Predictions of a model fitted to DFT for known or invented materials (not simulated directly)

Crystal  Functional  Remark  E$_{form}$ [eV/atom]
a-Y$_{24.4}$Al$_{20}$O$_{34}$N$_{21.7}$  ML-r²SCAN+rVV10  a learned potential made the glass  -2.73
titanium-zirconium metallic glass (89 at.% Ti and 11 at.% Zr)  ML-DFT (r2SCAN)  a learned potential made the glass  0.13
a-Te$_{25.4}$Ba$_{11.9}$O$_{62.7}$  ML-r²SCAN+rVV10  a learned potential made the glass  -1.73
a-Ga$_{22.8}$Al$_{17.2}$O$_{60}$  ML-r²SCAN+rVV10  a learned potential made the glass  -2.51
amorphous Ge51Mg28Sn21 oxide  ML-r²SCAN+rVV10  a learned potential made the glass  -2.01
a-GaTe  ML-r²SCAN+rVV10  a learned potential made the glass  -0.31
amorphous Ba65B26Mo9 oxide  ML-r²SCAN+rVV10  a learned potential made the glass  -2.93
a-Te$_{21.5}$Hf$_{15}$O$_{44.4}$N$_{19}$  ML-r²SCAN+rVV10  a learned potential made the glass  -1.83
a-Bi$_{15.8}$Ta$_{9.9}$Zr$_{8.6}$O$_{65.7}$  ML-r²SCAN+rVV10  a learned potential made the glass  -2.53
tungsten-aluminum-silicon metallic glass (63 at.% W, 26 at.% Al and 11 at.% Si)  ML-DFT (r2SCAN)  a learned potential made the glass  0.17
amorphous germanium-antimony-tellurium-selenium (30 at.% Ge, 4 at.% Sb, 15 at.% Te and 51 at.% Se)  ML-r²SCAN+rVV10  a learned potential made the glass  -0.14
amorphous tungsten-gold-nitrogen (71 at.% W, 10 at.% Au and 19 at.% N)  ML-DFT (r2SCAN)  a learned potential made the glass  0.25
amorphous Mo73Si27 oxide  ML-r²SCAN+rVV10  a learned potential made the glass  -2.40
a-Si$_{23.7}$Y$_{6.9}$Sr$_{5.8}$O$_{63.6}$  ML-r²SCAN+rVV10  a learned potential made the glass  -3.23
amorphous Ti57Ta36Te7 oxide  ML-r²SCAN+rVV10  a learned potential made the glass  -3.04
amorphous Sn14Hf11Te75  ML-r²SCAN+rVV10  a learned potential made the glass  -0.18
amorphous Hf40La28Nb18Si14 oxide  ML-r²SCAN+rVV10  a learned potential made the glass  -3.49
a-Sn$_{23.5}$Si$_{4.4}$Zr$_{3.8}$Zn$_{2.4}$O$_{65.9}$  ML-r²SCAN+rVV10  a learned potential made the glass  -2.08
a-Al$_{15.9}$Sc$_{11}$Zn$_9$Sn$_{4.9}$O$_{59.2}$  ML-r²SCAN+rVV10  a learned potential made the glass  -2.87
amorphous iron-silicon-boron (43 at.% Fe, 14 at.% Si and 43 at.% B)  ML-DFT (r2SCAN)  a learned potential made the glass  0.01
a-Si$_{30.9}$Sc$_{5.8}$Mg$_{1.9}$O$_{39.3}$N$_{22.1}$  ML-r²SCAN+rVV10  a learned potential made the glass  -2.33
a-Al$_{25.6}$Ti$_{12}$O$_{62.4}$  ML-r²SCAN+rVV10  a learned potential made the glass  -3.25
cobalt-tungsten-boron metallic glass (54 at.% Co, 7 at.% W and 39 at.% B)  ML-DFT (r2SCAN)  a learned potential made the glass  -0.03
amorphous iron-nickel-silicon-boron (48 at.% Fe, 10 at.% Ni, 18 at.% Si and 24 at.% B)  ML-DFT (r2SCAN)  a learned potential made the glass  -0.07
amorphous Si32Ge32Se36  ML-r²SCAN+rVV10  a learned potential made the glass  -0.07
amorphous germanium-silicon-selenium (14 at.% Ge, 50 at.% Si and 36 at.% Se)  ML-r²SCAN+rVV10  a learned potential made the glass  -0.09
a-Al$_{38.35}$Si$_{5.87}$Zr$_{0.9}$O$_{22.5}$N$_{32.38}$  ML-r²SCAN+rVV10  a learned potential made the glass  -2.04
cobalt-niobium-iron metallic glass (72 at.% Co, 15 at.% Nb and 13 at.% Fe)  ML-DFT (r2SCAN)  a learned potential made the glass  0.08
amorphous Hf37Co29Si20Y14 oxide  ML-r²SCAN+rVV10  a learned potential made the glass  -3.16
amorphous Si0.94La0.06OxNy (N/(N+O) = 0.05)  ML-r²SCAN+rVV10  a learned potential made the glass  -2.90
amorphous Hf oxynitride with 32% N  ML-r²SCAN+rVV10  a learned potential made the glass  -3.05
a-Ta$_{25.7}$Ca$_{2.4}$B$_{2.1}$O$_{69.8}$  ML-r²SCAN+rVV10  a learned potential made the glass  -3.03